monolayer GeS on NiAl(110) by ML-r2SCAN+rVV10 with HSE06 band edges (remark: this method failed a lab check) -> Schottky barrier to the conduction band 1.15 eV
single-layer tungsten disulfide on a hafnium(0001) electrode by ML-r2SCAN+rVV10 with HSE06 band edges (remark: this method failed a lab check) -> Schottky barrier to the conduction band 0.83 eV
single-layer MoSi<sub>2</sub>N<sub>4</sub> on a niobium carbide (100) electrode by ML-r2SCAN+rVV10 with HSE06 band edges (remark: this method failed a lab check) -> Schottky barrier to the conduction band 0.05 eV
monolayer MoSSe (Se side down) on Al(111) by ML-r2SCAN+rVV10 with HSE06 band edges (remark: this method failed a lab check) -> Schottky barrier to the conduction band 0.68 eV
single-layer tin monoxide on a vanadium(110) electrode by ML-r2SCAN+rVV10 with HSE06 band edges (remark: this method failed a lab check) -> Schottky barrier to the conduction band 1.65 eV
monolayer Bi2Te3 on Tl(10-10) by ML-r2SCAN+rVV10 with HSE06 band edges (remark: this method failed a lab check) -> Schottky barrier to the conduction band -0.81 eV
monolayer antimonene on Mo(110) by ML-r2SCAN+rVV10 with HSE06 band edges (remark: this method failed a lab check) -> Schottky barrier to the conduction band 0.83 eV
single-layer germanium monosulfide on a magnesium(0001) electrode by ML-r2SCAN+rVV10 with HSE06 band edges (remark: this method failed a lab check) -> Schottky barrier to the conduction band 0.69 eV
single-layer tungsten diselenide on a gold(100) electrode by ML-r2SCAN+rVV10 with HSE06 band edges (remark: this method failed a lab check) -> Schottky barrier to the conduction band 0.93 eV
single-layer α-In<sub>2</sub>Se<sub>3</sub> (tetrahedral indium down) on a tungsten(110) electrode by ML-r2SCAN+rVV10 with HSE06 band edges (remark: this method failed a lab check) -> Schottky barrier to the conduction band 0.49 eV
single-layer tin selenide on a Nb<sub>2</sub>CS<sub>2</sub> electrode by ML-r2SCAN+rVV10 with HSE06 band edges (remark: this method failed a lab check) -> Schottky barrier to the conduction band 1.57 eV
single-layer bismuth selenide on a zinc(10-10) electrode by ML-r2SCAN+rVV10 with HSE06 band edges (remark: this method failed a lab check) -> Schottky barrier to the conduction band -0.78 eV
single-layer platinum ditelluride on a scandium(0001) electrode by ML-r2SCAN+rVV10 with HSE06 band edges (remark: this method failed a lab check) -> Schottky barrier to the conduction band 1.00 eV
single-layer titanium trisulfide on a tantalum diselenide electrode by ML-r2SCAN+rVV10 with HSE06 band edges (remark: this method failed a lab check) -> Schottky barrier to the conduction band 0.79 eV
single-layer zirconium nitride chloride on a zirconium ditelluride electrode by ML-r2SCAN+rVV10 with HSE06 band edges (remark: this method failed a lab check) -> Schottky barrier to the conduction band 0.40 eV
monolayer BiOBr on NiTe2 by ML-r2SCAN+rVV10 with HSE06 band edges (remark: this method failed a lab check) -> Schottky barrier to the conduction band -0.15 eV
single-layer platinum diselenide on a tantalum carbide (100) electrode by ML-r2SCAN+rVV10 with HSE06 band edges (remark: this method failed a lab check) -> Schottky barrier to the conduction band 0.58 eV
monolayer HfS2 on PtTe by ML-r2SCAN+rVV10 with HSE06 band edges (remark: this method failed a lab check) -> Schottky barrier to the conduction band 0.28 eV
single-layer molybdenum disulfide on a cobalt(10-10) electrode by ML-r2SCAN+rVV10 with HSE06 band edges (remark: this method failed a lab check) -> Schottky barrier to the conduction band 0.68 eV
single-layer h-BN on an iron(100) electrode by ML-r2SCAN+rVV10 with HSE06 band edges (remark: this method failed a lab check) -> Schottky barrier to the conduction band 1.81 eV
single-layer tungsten diselenide on a nickel disilicide (110) electrode by ML-r2SCAN+rVV10 with HSE06 band edges (remark: this method failed a lab check) -> Schottky barrier to the conduction band 1.22 eV
single-layer platinum disulfide on a vanadium ditelluride electrode by ML-r2SCAN+rVV10 with HSE06 band edges (remark: this method failed a lab check) -> Schottky barrier to the conduction band 0.74 eV
single-layer lead iodide on a silver(110) electrode by ML-r2SCAN+rVV10 with HSE06 band edges (remark: this method failed a lab check) -> Schottky barrier to the conduction band -0.26 eV
monolayer SnS on NiTe2 by ML-r2SCAN+rVV10 with HSE06 band edges (remark: this method failed a lab check) -> Schottky barrier to the conduction band 1.24 eV
monolayer BiOCl on Ni(100) by ML-r2SCAN+rVV10 with HSE06 band edges (remark: this method failed a lab check) -> Schottky barrier to the conduction band -0.33 eV
monolayer GeSe on Rh(100) by ML-r2SCAN+rVV10 with HSE06 band edges (remark: this method failed a lab check) -> Schottky barrier to the conduction band 0.64 eV
monolayer GaS on ZrN(100) by ML-r2SCAN+rVV10 with HSE06 band edges (remark: this method failed a lab check) -> Schottky barrier to the conduction band 0.43 eV
single-layer tin monoxide on a copper(100) electrode by ML-r2SCAN+rVV10 with HSE06 band edges (remark: this method failed a lab check) -> Schottky barrier to the conduction band 1.59 eV
single-layer molybdenum diselenide on a PtTe electrode by ML-r2SCAN+rVV10 with HSE06 band edges (remark: this method failed a lab check) -> Schottky barrier to the conduction band 1.01 eV
monolayer GeSe on ZrC(100) by ML-r2SCAN+rVV10 with HSE06 band edges (remark: this method failed a lab check) -> Schottky barrier to the conduction band 1.08 eV
single-layer antimony telluride on a zinc(10-10) electrode by ML-r2SCAN+rVV10 with HSE06 band edges (remark: this method failed a lab check) -> Schottky barrier to the conduction band -0.15 eV
monolayer phosphorene on Cu(100) by ML-r2SCAN+rVV10 with HSE06 band edges (remark: this method failed a lab check) -> Schottky barrier to the conduction band 0.42 eV